Estimates for ideal, clean interfaces

Crystal; Functional; Work of separation [J/m²]
trigonal Ti2O(10-10)/hexagonal Ru7B3(0001) interface; ML-predicted r2SCAN+rVV10; 6.1
fcc Al(110)/hexagonal HfB2(10-11) interface; ML-predicted r2SCAN+rVV10; 2.6